Surrogate-model predictions

When P6/mmm YCo5(0001) on I4/mcm Mo5Ge3(110) is calculated with ML-r2SCAN+rVV10, the work of separation (WoS) is 4.09 J/m². When ScAlN2(110) (Pmc2_1) [wurtzite (10-10)] with an Ag2O(110) (Pn-3m) overlayer is calculated with ML-r2SCAN+rVV10, the work of separation (WoS) is 1.96 J/m². We ran ML-r2SCAN+rVV10 on SrZrO3(001) (Pnma) with an AgGaS2(101) (I-42d) overlayer and found that its work of separation (WoS) is 1.2 J/m². We ran ML-r2SCAN+rVV10 on SnF3(100) (Fm-3m) with a Na3OCl(100) (Pm-3m) overlayer and found that its work of separation (WoS) is 1.06 J/m². When Pm-3m RuAl(110) on P42/mnm FeGa3(001) is calculated with ML-r2SCAN+rVV10 (remark: this method failed a lab check: work of separation), the work of separation (WoS) is 3.31 J/m². We ran ML-r2SCAN+rVV10 on Co(0001) on TiAl-ended Ti3AlC(001) (antiperovskite structure) (remark: this method has passed no lab check, and failed one on pairs that react) and found that its interfacial cleavage energy is 3.69 J/m². When Al2O3(0001) (R-3c) with an YB2(10-11) (P6/mmm) overlayer is calculated with ML-r2SCAN+rVV10 (remark: this method failed a lab check: work of separation), the work of separation (WoS) is 1.87 J/m². We ran ML-r2SCAN+rVV10 on Ag(100) (Fm-3m) with a V3B2(110) (P4/mbm) overlayer and found that its work of separation (WoS) is 3.23 J/m². We ran ML-r2SCAN+rVV10 on P6/mmm HfB2(0001) on Immm Rb2PtS2(011) (remark: this method failed a lab check: work of separation) and found that its work of separation (WoS) is 1.52 J/m². When Y(0001) on LiGaO2(010) (β-NaFeO2 structure) is calculated with ML-r2SCAN+rVV10 (remark: this method failed a lab check: a work of adhesion's change between two substrates), the interfacial cleavage energy is 2.7 J/m². We ran ML-r2SCAN+rVV10 on P-3m1 Ag2F(10-10) on Fm-3m Pt(110) and found that its work of separation (WoS) is 2.09 J/m². We ran ML-r2SCAN+rVV10 on Be(0001) (P6_3/mmc) with a NbN(100) (Fm-3m) overlayer and found that its work of separation (WoS) is 2.12 J/m².